Learned estimates of DFT results for known or invented materials

an ML model of a learned potential predicts that a-Y-Si-Al-Ta-O (cation ratio Y:Si:Al:Ta = 35:29:26:10) has a mass per unit volume of 4.20 g cm⁻³.